Surrogate-model predictions

Within estimated r²SCAN+rVV10, Fm-3m Al(111) on R-3m RbTbSe2(10-14) (remark: this method failed a lab check: work of separation) is found to have a work of separation (WoS) of 0.53 J m⁻².

Within estimated r²SCAN+rVV10, I-43d Sc4C3(110) on Fd-3m Lu2Sn2O7(110) is found to have a work of separation (WoS) of 2.98 J m⁻².

Within estimated r²SCAN+rVV10, Cmc21 Cs2S3(010) on R-3m NaErS2(10-14) is found to have a work of separation (WoS) of 0.41 J m⁻².

hexagonal ScB₂(101̄1) on hexagonal InN(101̄0) was studied in estimated r²SCAN+rVV10 (remark: this method failed a lab check: work of separation), where its work of separation (WoS) equals 2.43 J m⁻².

the Pb(111)/BaO-terminated cubic perovskite-structured BaSnO₃(001) interface was studied in estimated r²SCAN+rVV10 (remark: this method failed a lab check: a work of adhesion's change between two substrates), where its interfacial cleavage energy equals 0.54 J m⁻².

Within estimated r²SCAN+rVV10, Fm-3m ThN(100) on P42/n Zr3Ge(100) is found to have a work of separation (WoS) of 2.34 J m⁻².

Within estimated r²SCAN+rVV10, tetragonal K₂PtCl₄(001) on cubic RbBr(100) is found to have a work of separation (WoS) of 0.21 J m⁻².

orthorhombic Mo₂C(101) on orthorhombic Cu₂GeTe₃(101) was studied in estimated r²SCAN+rVV10, where its work of separation (WoS) equals 2.88 J m⁻².